Predictions of a model fitted to DFT for known or invented materials:

With ML-DFT (r2SCAN), we obtain for IrPd3Al4 [#67] a net spin moment of 0.00 μ_B/atom.
Calculations on Al7YN8 [#8] with ML-DFT (r2SCAN) yield a F_vib(600 K) of 19 meV atom⁻¹.
With ML-DFT (r2SCAN), we obtain for Pb2FeReO6 [Fm-3m] a universal anisotropy of 0.26.
With ML-r2SCAN+SOC, we obtain for NaCrSn3Bi2Se8 [#4] a r2SCAN-calculated gap including spin-orbit effects of 0.5 eV.